## Mg₃Zr₅Mn₁₆Al₁₅Zn in #156
ML-r²SCAN results
Ranganathan–Ostoja-Starzewski anisotropy index: 0.116